Values estimated by a neural network for materials that may not exist (not simulated directly):

Compound & Symmetry & Theory & Remark & Result \\
\hline
Mg$_{6}$RuBi$_{2}$ & P$\bar{6}$2m & ML-DFT (r2SCAN) & - & bulk modulus 50.5 GPa \\
Ba0.5Pb0.5Hf0.5Ti0.5O3/NaTaO3 on KSbO3(001) & - & an ML model of a dielectric-dependent hybrid+SOC & this method failed a lab check & hole barrier from the first layer into the second 0.89 eV \\